Estimated by a model fitted to DFT

According to surrogate HSE06, B on Ge's site next to La on Ge's site in alpha-quartz GeO2 in P3121 (remark: shallow levels aren't counted) has a (−/2−) defect level above the top of the valence band of 3.28 eV.
According to surrogate HSE06, the F$_{\mathrm{O}}$-Mn$_{\mathrm{Hf}}$ complex in baddeleyite-type HfO$_{2}$ (remark: shallow levels aren't counted) has a (−/2−) defect level above the top of the valence band of 4.78 eV.